Neural-network predictions (not calculations)

With ML-HSE06 + spin-orbit coupling, we obtain for In0.8125Ga0.1875As/In0.625Ga0.375P on GaAs0.6875P0.3125(001) (remark: this method failed a lab check) a valence band lineup (In<sub>0.8125</sub>Ga<sub>0.1875</sub>As measured from In<sub>0.625</sub>Ga<sub>0.375</sub>P) of 0.71 eV.
With ML-HSE06 + spin-orbit coupling, we obtain for the In<sub>0.25</sub>Ga<sub>0.75</sub>As<sub>0.625</sub>P<sub>0.375</sub>/Al<sub>0.25</sub>Ga<sub>0.75</sub>As<sub>0.5</sub>Sb<sub>0.5</sub> interface on GaAs(001) (remark: this method failed a lab check) a valence band lineup (In<sub>0.25</sub>Ga<sub>0.75</sub>As<sub>0.625</sub>P<sub>0.375</sub> measured from Al<sub>0.25</sub>Ga<sub>0.75</sub>As<sub>0.5</sub>Sb<sub>0.5</sub>) of -0.65 eV.
Calculations on the In<sub>0.125</sub>Ga<sub>0.875</sub>As<sub>0.9375</sub>Sb<sub>0.0625</sub>/In<sub>x</sub>Ga<sub>1−x</sub>P (x = 0.875) interface on GaAs(001) with ML-HSE06 + spin-orbit coupling (remark: this method failed a lab check) yield a valence band lineup (In<sub>0.125</sub>Ga<sub>0.875</sub>As<sub>0.9375</sub>Sb<sub>0.0625</sub> measured from In<sub>0.875</sub>Ga<sub>0.125</sub>P) of 0.50 eV.
With ML-HSE06 + spin-orbit coupling, we obtain for the In<sub>x</sub>Ga<sub>1−x</sub>As (x = 0.25)/MgS<sub>1−x</sub>Te<sub>x</sub> (x = 0.4375) interface on Ge(110) (remark: this method failed a lab check) a valence band lineup (In<sub>0.25</sub>Ga<sub>0.75</sub>As measured from MgS<sub>0.5625</sub>Te<sub>0.4375</sub>) of 0.89 eV.
With ML-HSE06 + spin-orbit coupling, we obtain for the Hg<sub>x</sub>Zn<sub>1−x</sub>Se (x = 0.0625)/ZnSe<sub>1−x</sub>Te<sub>x</sub> (x = 0.0625) interface on Al<sub>0.9375</sub>Ga<sub>0.0625</sub>As(001) (remark: this method failed a lab check) a valence band lineup (Hg<sub>0.0625</sub>Zn<sub>0.9375</sub>Se measured from ZnSe<sub>0.9375</sub>Te<sub>0.0625</sub>) of -0.07 eV.
With ML-HSE06 + spin-orbit coupling, we obtain for the Ge<sub>1−x</sub>Sn<sub>x</sub> (x = 0.09375)/GaAs<sub>0.5625</sub>P<sub>0.375</sub>Sb<sub>0.0625</sub> interface on Si<sub>0.96875</sub>Sn<sub>0.03125</sub>(001) (remark: this method failed a lab check) a valence band lineup (Ge<sub>0.90625</sub>Sn<sub>0.09375</sub> measured from GaAs<sub>0.5625</sub>P<sub>0.375</sub>Sb<sub>0.0625</sub>) of 0.84 eV.
Calculations on the In<sub>0.75</sub>Ga<sub>0.25</sub>As<sub>0.25</sub>P<sub>0.75</sub>/Al<sub>x</sub>Ga<sub>1−x</sub>Sb (x = 0.25) interface on ZnS<sub>0.25</sub>Te<sub>0.75</sub>(001) with ML-HSE06 + spin-orbit coupling (remark: this method failed a lab check) yield a valence band lineup (In<sub>0.75</sub>Ga<sub>0.25</sub>As<sub>0.25</sub>P<sub>0.75</sub> measured from Al<sub>0.25</sub>Ga<sub>0.75</sub>Sb) of -0.98 eV.
Calculations on the In<sub>0.25</sub>Al<sub>0.125</sub>Ga<sub>0.625</sub>As/Hg<sub>0.0625</sub>Mg<sub>0.9375</sub>S<sub>0.9375</sub>Te<sub>0.0625</sub> interface on GaAs(001) with ML-HSE06 + spin-orbit coupling (remark: this method failed a lab check) yield a valence band lineup (In<sub>0.25</sub>Al<sub>0.125</sub>Ga<sub>0.625</sub>As measured from Hg<sub>0.0625</sub>Mg<sub>0.9375</sub>S<sub>0.9375</sub>Te<sub>0.0625</sub>) of 1.71 eV.
Calculations on the GaAs<sub>1−x</sub>P<sub>x</sub> (x = 0.125)/GaSb interface on In<sub>0.4375</sub>Ga<sub>0.5625</sub>P(001) with ML-HSE06 + spin-orbit coupling (remark: this method failed a lab check) yield a valence band lineup (GaAs<sub>0.875</sub>P<sub>0.125</sub> measured from GaSb) of -1.19 eV.
Calculations on the GaP<sub>1−x</sub>Sb<sub>x</sub> (x = 0.625)/GaAs<sub>1−x</sub>P<sub>x</sub> (x = 0.4375) interface on GaAs<sub>0.5625</sub>P<sub>0.4375</sub>(001) with ML-HSE06 + spin-orbit coupling (remark: this method failed a lab check) yield a valence band lineup (GaP<sub>0.375</sub>Sb<sub>0.625</sub> measured from GaAs<sub>0.5625</sub>P<sub>0.4375</sub>) of 0.98 eV.
With ML-HSE06 + spin-orbit coupling, we obtain for the Al<sub>x</sub>Ga<sub>1−x</sub>As (x = 0.1875)/Al<sub>x</sub>Ga<sub>1−x</sub>As (x = 0.6875) interface on In<sub>0.0625</sub>Al<sub>0.9375</sub>As(001) (remark: this method failed a lab check) a valence band lineup (Al<sub>0.1875</sub>Ga<sub>0.8125</sub>As measured from Al<sub>0.6875</sub>Ga<sub>0.3125</sub>As) of 0.30 eV.
Calculations on the GaAs<sub>1−x</sub>Sb<sub>x</sub> (x = 0.9375)/In<sub>0.9375</sub>Al<sub>0.0625</sub>As<sub>0.4375</sub>P<sub>0.5625</sub> interface on GaSb(110) with ML-HSE06 + spin-orbit coupling (remark: this method failed a lab check) yield a valence band lineup (GaAs<sub>0.0625</sub>Sb<sub>0.9375</sub> measured from In<sub>0.9375</sub>Al<sub>0.0625</sub>As<sub>0.4375</sub>P<sub>0.5625</sub>) of 0.73 eV.